These calculated values have been blurred a little, so none is exact.

With the approximate HSE06 functional, the metastable transition level below conduction band (+4/+3) for C on O's site next to Ca on Al's site in alpha-Al2O3 (R-3c) (remark: the host may rearrange around C_O–Ca_Al(+3)) works out to 6.10 eV.
In approximate HSE06, the metastable transition level below conduction band (0/-1) associated with a complex of Ge at the Si position and interstitial H (Ge_Si–H_i) in alpha-quartz SiO2 is about 3.15 eV.
The approximate HSE06 metastable transition level below conduction band (+3/+2) for C on N's site next to In on Ga's site in wurtzite GaN (P63mc) is about 2.10 eV.
Within the approximate HSE06 approximation, the metastable transition level below conduction band (-1/-2) for a complex of O at the N position and Si at the B position (ON–SiB) in h-BN (P63/mmc) (remark: O_N–Si_B(-2) may not be converged) takes the value 0.38 eV.
The value we adopt for the approximate HSE06 metastable transition level below conduction band (+2/+1) of F on O's site next to Ge on La's site in hexagonal La2O3 (P-3m1) is about 1.30 eV.
The approximate HSE06 number for the metastable transition level below conduction band (+2/+1) of a complex of F at the O position and interstitial H (F_O–H_i) in periclase (MgO) is 2.06 eV.
Turning to a complex of a Sr vacancy and interstitial H (V_Sr–H_i) in tetragonal TiSrO3 (remark: sensitive to the host's soft mode; the perfect host can distort, which the reference lacks; the host may rearrange around v_Sr–H_i(+1)), the approximate HSE06 metastable transition level below conduction band (+1/0) amounts to 2.57 eV.
System: La on Zr's site next to Y on Zr's site in monoclinic ZrO2 (P21/c); functional: approximate HSE06; metastable transition level below conduction band (0/-1): 3.6 eV.
Density functional theory with approximate HSE06 puts the metastable transition level below conduction band (+5/+4) for a complex of S at the O position and Sn at the Ga position (SO–SnGa) in beta-Ga2O3 (remark: S_O–Sn_Ga(+5) may not be converged) at 2.96 eV.
The approximate HSE06 result for the metastable transition level below conduction band (0/-1) of interstitial H in zinc-blende GaAs (F-43m) is 0.97 eV.
For a complex of Ge at the La position and an O interstitial (Ge_La–O_i) in A-type La2O3 (remark: some electrons of Ge_La–O_i(-5) may be the host's own; the host may rearrange around Ge_La–O_i(-5)), we find the approximate HSE06 metastable transition level below conduction band (-4/-5) to be about 0.62 eV.
Entry for a complex of Ca at the Hf position and W at the Hf position (CaHf–WHf) in monoclinic HfO2: approximate HSE06 metastable transition level below conduction band (+1/0) = 5.16 eV.
The approximate HSE06 prediction for the metastable transition level below conduction band (-4/-5) of a complex of P at the Si position and a Si vacancy (PSi–VSi) in β-Si3N4 (P63/m) (remark: P_Si–v_Si(-5) may not be converged; P_Si–v_Si can rearrange into a lower defect) is about 1.4 eV.
With exchange and correlation described by approximate HSE06, the metastable transition level below conduction band (+2/+1) for a complex of Ta at the Hf position and interstitial H (Ta_Hf–H_i) in ferroelectric orthorhombic HfO2 is 1.50 eV.
Q: What is the approximate HSE06 metastable transition level below conduction band (-1/-2) for a complex of In at the Hf position and Sr at the Hf position (InHf–SrHf) in m-HfO2 (remark: the host may rearrange around In_Hf–Sr_Hf(-1))? A: about 3.85 eV.
For reference, the approximate HSE06 metastable transition level below conduction band (-1/-2) for a Si vacancy (VSi) in sinoite (Si2N2O) (remark: the host may rearrange around v_Si(-2); v_Si can rearrange into a lower defect) is 4.31 eV.
For a complex of Lu at the Hf position and Sc at the Hf position (LuHf–ScHf) in monoclinic HfO2 (P21/c), the approximate HSE06 metastable transition level below conduction band (0/-1) is 4.39 eV.
